A fitted model's guesses for known or invented materials (not simulated directly):

## (0001) Be3Mo surface [R-3m, No. 166]
ML-PBEsol results
work function: 4.87 eV